# Surrogate-model predictions (not calculations)

formula & symmetry & functional & rigidity modulus [GPa] \\
\hline
PrZn2Ga2 & I4/mmm & ML-r2SCAN & 55 \\
ZnCdGa3B4Sb3S8 & P-1 & ML-r2SCAN & 24.7 \\